Estimated by a model fitted to DFT

Calculations on a manganese dopant on a gallium site neighboring a native gallium interstitial in beta-Ga2O3 (C2/m) with surrogate HSE06 yield an E_bind for Fermi energy at the conduction band edge (positive means attraction) of 1.04 eV.